Surrogate-model predictions

ZrHfO4 (Pc), tantalum dopant on a zirconium site next to a nitrogen dopant on an oxygen site, modeled as an ordered alloy
functional: ML-estimated HSE06
binding energy for (N_O-Ta_Zr)²⁻ from N_O¹⁻ + Ta_Zr¹⁻ (positive if bound): 0.05 eV

3C-SiC (F-43m), P on C's site next to Sc on C's site
functional: ML-HSE06
binding energy for Fermi level at the valence band maximum (positive if bound): -0.51 eV

monoclinic HfO2, cobalt interstitial next to a carbon dopant on a hafnium site
functional: ML-estimated HSE06
binding energy for (C_Hf-Co_i)⁰ from C_Hf⁰ + Co_i⁰ (positive if bound): 2.24 eV

rutile SnO2, titanium dopant on a tin site next to a silver dopant on a tin site
functional: ML-HSE06
binding energy for (Ag_Sn-Ti_Sn)²⁻ from Ag_Sn²⁻ + Ti_Sn⁰ (positive if bound): 0.58 eV

β-Ga2O3 (C2/m), lithium interstitial next to a tin dopant on a gallium site
functional: surrogate HSE06
binding energy for (Sn_Ga-Li_i)²⁺ from Sn_Ga¹⁺ + Li_i¹⁺ (positive if bound): -0.39 eV

diamond-cubic Ge (Fd-3m), As on Ge's site next to interstitial Mn
functional: surrogate HSE06
binding energy for neutral pair from neutral constituents (positive if bound): 0.3 eV

AlN, silicon dopant on a nitrogen site next to a germanium dopant on an aluminum site
functional: ML-predicted HSE06
binding energy for Fermi level at the valence band maximum (positive if bound): -1.01 eV

Si, iron interstitial next to a titanium substitutional
functional: ML-HSE06
binding energy for neutral pair from neutral constituents (positive if bound): 0.26 eV

monoclinic ZrO2 (P21/c), F on O's site next to Si on O's site
functional: estimated HSE06
binding energy for (F_O-Si_O)¹⁺ from F_O¹⁺ + Si_O⁰ (positive if bound): 0.33 eV

ZnO, potassium dopant on a zinc site next to a copper dopant on a zinc site
functional: estimated HSE06
binding energy for (Cu_Zn-K_Zn)¹⁻ from Cu_Zn⁰ + K_Zn¹⁻ (positive if bound): 0.19 eV

θ-Al2O3, iron dopant on an aluminum site next to a chlorine dopant on an oxygen site
functional: surrogate HSE06
binding energy for (Cl_O-Fe_Al)²⁺ from Cl_O¹⁺ + Fe_Al¹⁺ (positive if bound): -0.24 eV

GaAs, arsenic-site vacancy next to a hafnium dopant on a gallium site
functional: ML-HSE06
binding energy for (Hf_Ga-V_As)¹⁻ from Hf_Ga¹⁺ + V_As¹⁻ + e⁻ (positive if bound): 1.11 eV

alpha-quartz SiO2 (P3221), Al on Si's site next to a vacancy of Si
functional: ML-predicted HSE06
binding energy for (Al_Si-V_Si)¹⁺ from Al_Si¹⁺ + V_Si⁰ (positive if bound): 2.44 eV

ZnTe (F-43m), F on Te's site next to interstitial F
functional: surrogate HSE06
binding energy for neutral pair from neutral constituents (positive if bound): 2.8 eV

ZrSiO4 (I41/amd), Hf on Zr's site next to Sr on Zr's site
functional: estimated HSE06
binding energy for (Hf_Zr-Sr_Zr)⁰ from Hf_Zr⁰ + Sr_Zr⁰ (positive if bound): 0.1 eV

zinc-blende InP (F-43m), vacancy of In next to interstitial Li
functional: surrogate HSE06
binding energy for (V_In-Li_i)¹⁻ from V_In²⁻ + Li_i¹⁺ (positive if bound): 1.09 eV

ZnGaInO4 (P2/m), tungsten dopant on a gallium site next to a rhenium dopant on an indium site, modeled as an ordered alloy
functional: ML-HSE06
binding energy for Fermi level in the middle of the gap (positive if bound): -1.69 eV

alpha-quartz GeO2 (P3121), fluorine dopant on an oxygen site next to a boron dopant on a germanium site
functional: surrogate HSE06
binding energy for Fermi level at the host's own trapped hole's level (positive if bound): 0.51 eV